Estimates from a network trained on simulations (not simulated directly).

ML-r²SCAN run on WB2C6 (Fmm2, no. 42) finished: estimated dE_g/d ln V = 2.06 eV
ML-r²SCAN run on copper barium tin sulfide (I222, no. 23) finished: estimated dE_g/d ln V = 2.13 eV